| Formula | Symmetry | System | Method | Remark | Result |
|---|---|---|---|---|---|
| Mg(0001) on top of Sr-ended SrHfO$_3$(010) | - | - | ML-r2SCAN+rVV10 with HSE06 band edges | - | n-type SBH 1.70 eV |
| In$_x$Al$_{1-x}$P (x = 0.25)/GaP heterojunction, coherently strained to (001)-oriented Al$_{0.5}$Ga$_{0.5}$P | - | - | ML-HSE06 + spin-orbit coupling | this method failed a lab check | ΔE$_c$ (GaP relative to In$_{0.25}$Al$_{0.75}$P) 0.45 eV |
| HfSiS–single-layer ZrS$_2$ interface | - | - | ML-r2SCAN+rVV10 | - | rigid work of separation 0.27 J/m^2 |
| Li2MgHfS4 | I-4m2 | (105) surface | ML-r2SCAN | - | surface energy per unit area 0.54 J/m^2 |
| RbGd2CuS4 | Cmcm | Cu on Rb's site | ML-r2SCAN with HSE06 band edges | further charges may be stable | (1-/0) level relative to the valence band maximum 1.79 eV |
| Ga4Sb3As | P-43m | Ga vacancy, in the growth that favours it most | ML-r2SCAN+rVV10 with HSE06 band edges | further charges may be stable | ΔH$_f$ (E$_F$ = E$_{VBM}$ + E$_g$/2) 2.08 eV |
| Y8SiBi5 | I-4 | (102) surface | ML-r2SCAN+rVV10 | - | surface energy per unit area 1.01 J/m^2 |
| β-Al$_{1.25}$In$_{0.5}$Ga$_{0.25}$O$_3$/β-Al$_{0.5}$In$_{0.25}$Ga$_{1.25}$O$_3$ heterojunction, coherently strained to (−201)-oriented β-Al$_{0.25}$Ga$_{1.75}$O$_3$ | - | - | an ML model of a dielectric-dependent hybrid + spin-orbit coupling | this method failed a lab check | ΔE$_c$ (β-Al$_{0.5}$In$_{0.25}$Ga$_{1.25}$O$_3$ relative to β-Al$_{1.25}$In$_{0.5}$Ga$_{0.25}$O$_3$) -0.33 eV |
| Cu2Ti5O11 | P1 | - | ML-r2SCAN+U | - | E$_f$ -2.80 eV/atom |
| Cu3Co | P63/mmc | - | ML-r2SCAN | - | compression modulus 166 GPa |
| Fm-3m Au(111) on P-3m1 Pr2O2S(0001) | - | - | ML-r2SCAN+rVV10 with HSE06 band edges | this method failed a lab check; 4f levels left out | n-type SBH 2.22 eV |
| AgAuSc2O4 | Pbcm | (010) surface | ML-r2SCAN+rVV10 | - | ionization potential (IP) 5.38 eV |
| SrCdGa5SbTeS7 | Ibam | - | ML-r2SCAN and r2SCAN+rVV10 | - | static relative permittivity 12.6 |
| V$_4$Ca$_3$Si$_6$C$_2$ | P6mm, no. 183 | - | ML-r2SCAN | - | E$_f$ -0.49 eV/atom |
| Hg$_4$Zn$_2$Se$_3$S$_{12}$ | Cmcm, no. 63 | Hg monovacancy | ML-r2SCAN with HSE06 band edges | further charges may be stable | (1-/0) level relative to the valence band maximum 0.73 eV |
| ErGa$_2$ on Ga$_2$AsSb(110) | - | - | ML-r2SCAN with HSE06 band edges | this method failed a lab check; 4f levels left out | n-type SBH 0.03 eV |
| β-Ta$_2$N(10-10) grown on AlGaZnO$_4$(11-20) [R3m] | - | - | ML-r2SCAN+rVV10 | this method failed a lab check | W$_{sep}$ 2.78 J/m^2 |
| Co$_3$LaNb$_4$N | R-3m, no. 166 | - | ML-PBEsol | - | modulus of rigidity 68 GPa |
| Pb$_4$AuCs$_3$ | Pmmn, no. 59 | (012) face | ML-r2SCAN | - | ionization potential (IP) 2.35 eV |
| Ir(111) on top of NbN(001) | - | - | ML-r2SCAN+rVV10 | this method failed a lab check | W$_{sep}$ 3.60 J/m^2 |
| As$_{22}$S$_{28}$Si$_{19}$Te$_{31}$ glass | - | - | ML-r2SCAN with HSE06's shift | a learned potential made the glass; this method failed a lab check | predicted Tauc bandgap E$_g$ 1.15 eV |
| Al$_{12}$Gd$_{12}$O$_{35}$ | P1, no. 1 | - | ML-r2SCAN | - | valence-band hole effective mass 5.6 m_0 |
| BiBW$_7$S$_7$O$_{45}$ | P-1, no. 2 | - | ML-r2SCAN | - | valence-band hole effective mass 15.8 m_0 |
| Nb3As | Pm-3n | (100) surface | ML-r2SCAN | - | surface energy per unit area 2.16 J/m^2 |